Output of a DFT surrogate for known or invented materials:

Cs6KRb2Ga3F18 (space group P-1) by ML-r²SCAN => electron effective mass m* 0.50 m_e
RbLa$_2$C$_6$O$_6$N$_6$Cl (space group P6$_3$/m, no. 176) by ML-r²SCAN => electron effective mass m* 15.0 m_e